Machine-learning estimates, not calculations

At the surrogate r²SCAN+rVV10 level, GeO$_2$(10$\bar{1}$0) [P3$_1$21] with a TiSb$_2$(110) [I4/mcm] overlayer (remark: this method failed a lab check: work of separation) shows an ideal work of separation of 2.81 J/m2.